Output of a DFT surrogate for materials that may not exist

Formula, Symmetry, System, Method, Percent of heat-carrying phonon scattering due to four-phonon processes
monazite-type SrSeO4, -, at 300 kelvin, ML-DFT-r2SCAN, 17
K3AlF6, Pna21, at 300 kelvin, ML-DFT-r2SCAN, 21
RbSbO2, C2/c, at 300 kelvin, ML-r2SCAN+rVV10, 16
CaLaPTe, R3m, at 300 kelvin, ML-r2SCAN+rVV10, 7
ErIn2O4I, P4/mmm, at 300 kelvin, ML-DFT-r2SCAN, 10
CaZn2O3, Imm2, at 300 kelvin, ML-DFT-r2SCAN, 8
Fr4Co3F10, P-1, at 300 kelvin, ML-r2SCAN+U, 14
Mg3Zn2Cd2Co2W4O21, C2, at 300 kelvin, ML-DFT-r2SCAN, 8
LaAl(SbO3)2, R-3, at 300 kelvin, ML-DFT-r2SCAN, 10
Al2SiO5, P-1, at 300 kelvin, ML-DFT-r2SCAN, 2.1
Bi6P2O9F10, Pm, at 300 kelvin, ML-DFT-r2SCAN, 18
LaBiS3, P21/c, at 300 kelvin, ML-r2SCAN+rVV10, 8
PbYAgS3, C2/m, at 300 kelvin, ML-r2SCAN+rVV10, 22
TiW3O8, P63mc, at 300 kelvin, ML-r2SCAN+U, 1.9
ZnTaF7, P21/m, at 300 kelvin, ML-DFT-r2SCAN, 23
NaLi3MgPa4Co3O16, Imma, at 300 kelvin, ML-DFT-r2SCAN, 9